Neural-network predictions for materials that may not exist:

crystal	space group	case	functional	r2SCAN-calculated hydrogen adsorption energy ΔE_H [eV]
Bi4Te3O3	R3m	(11-20) surface	ML-r2SCAN	0.07